Estimates from a network trained on simulations (not simulated directly):

ML-DFT (r2SCAN) predicts that BaAuGa (Imm2) has a width of hyperbolic range of 0.000 eV.